Learned estimates of DFT results (not simulated directly).

Fd-3m MgSc2S4(100) on R-3m MgCN2(01-12); ML-r2SCAN+rVV10 with HSE06 band edges; VBM of the film relative to the substrate: -0.1 eV
monolayer ZrS2 on VN(100); ML-r2SCAN+rVV10 with HSE06 band edges (remark: this method failed a lab check); φBn: 0.3 eV
Bi3Ag5Np5As2S20 (Imma, orthorhombic); ML-HSE; predicted Eg: 0.5 eV
diiron arsenide (Fe2As) (P-62m, hexagonal); ML-r²SCAN (remark: without LO-TO splitting); top zone-centre optical mode: 300 cm-1